Estimates, from a fitted model

For each compound: ML-estimated volume per atom V₀ [Å^3]; ML-estimated modulus of rigidity [GPa]; ML-estimated incompressibility [GPa]
Ta$_{3}$Sn$_{0.4}$Ga$_{0.6}$ is 17.7 69 199
BaPr$_{2}$S$_{4}$ is 26 31 62
GdAgO2 (R-3m) is 17.1 31 109
NaCdSi3HO8 is 12.2 33 60
Na$_{2}$TiWO$_{6}$ is 11.5 68 121
EuCd$_{4}$Nd$_{3}$O$_{10}$ is 14.6 50 129
K$_{2}$TeC$_{2}$ (I4/mmm) is 27 12 22.5
Zn$_{7}$Cr$_{4}$Se$_{13}$ is 22 27 59
NiS$_{3}$N$_{3}$O$_{2}$ is 17.9 13 19.2
Cd8Fe8N23 is 12.7 40 99
CaFe$_{3}$As$_{3}$O$_{12}$ is 12.6 42 98
Ca$_{2}$Ni$_{2}$Sn is 21 29 61
EuS$_{2}$NO$_{8}$ is 13.6 19 37.0
KNi$_{4}$(BO$_{3}$)$_{3}$ is 10.4 53 111
Li$_{3}$P$_{7}$ is 19.5 19 28.2
SrNb6Ni5PdO23 is 11.3 70 171